Estimated by a model fitted to DFT

compound  space group  system  method  remark  result
MgO  Fm-3m  As on Mg's site next to La on Mg's site  ML-DFT-HSE06  -  E<sub>b</sub> (As<sub>Mg</sub>′ + La<sub>Mg</sub><sup>•</sup> + 2 e⁻ ⇌ (As<sub>Mg</sub>–La<sub>Mg</sub>)′′, positive means attraction) 1.47 eV
fcc iridium  -  He hopping between interstitial positions  estimated DFT-r2SCAN  -  migration barrier 0.37 eV
anatase (titania)  -  As<sub>O</sub>-Li<sub>Ti</sub> pair  ML-DFT-HSE06  shallow levels aren't counted  (0/2+) charge transition level above the VBM 2.79 eV
w-aluminum nitride  -  Cr<sub>i</sub>-Mn<sub>i</sub> pair  ML-predicted DFT-HSE06  -  E<sub>b</sub> (Fermi energy at mid-gap, positive means attraction) 0.51 eV